{"compound": "Ba1 Cu2 Pd3", "space_group": "P6/mmm", "method": "ML-DFT-r2SCAN", "charge-current spin polarization P_j [%]": 7}